Surrogate-model predictions

P4₂/mnm GeO₂(100) grown on Im-3 IrAs₃(110) by ML-predicted r2SCAN+rVV10 => work of separation 1 J m-2
Pa-3 CuS₂(110) grown on F-43m NiMnSb(110) by ML-predicted r2SCAN+rVV10 => work of separation 2.1 J m-2
Pm-3m TiIr₃(110) grown on Pm-3m SrTiO₃(110) by ML-predicted r2SCAN+rVV10 (remark: this method failed a lab check: work of separation) => work of separation 2.3 J m-2
Pnma CoB(001) grown on Fddd TiSi₂(111) by ML-predicted r2SCAN+rVV10 => work of separation 3.7 J m-2
Pm-3m RbCaF3(100) on P-3m1 MgCl2(0001) by ML-predicted r2SCAN+rVV10 => work of separation 0.2 J m-2
P63/mmc Ti(10-10) on P-62m Pd2Si(11-21) by ML-predicted r2SCAN+rVV10 => work of separation 4.2 J m-2
I4/mmm Pt₂Si(101) grown on I4/mmm Ca₄Bi₂O(001) by ML-predicted r2SCAN+rVV10 (remark: this method failed a lab check: work of separation) => work of separation 1.5 J m-2
P4/nmm ZrSiS(001) grown on P6₃/mmc Ti(10-10) by ML-predicted r2SCAN+rVV10 => work of separation 2.7 J m-2